Calculated results with some random noise added

When F_O–F_O in theta-aluminum(III) oxide is calculated with approximate HSE06, the binding energy (positive if they attract) (F_O(-1) + F_O(0) → F_O–F_O(-1)) is 1.19 eV.
We ran approximate HSE06 on Ge on Si's site next to interstitial F in diamond cubic Si (Fd-3m) and found that its binding energy (positive if they attract) (Fermi level at mid-gap) is -0.11 eV.
When Sc_Si–F_i in 4H-carborundum (P6_3mc, No. 186) is calculated with approximate HSE06, the transition level below conduction band (0/-2) is 2.17 eV.
When Cl_Se–In_Zn in zinc-blende ZnSe is calculated with approximate HSE06, the transition level above valence band (+2/0) is 1.58 eV.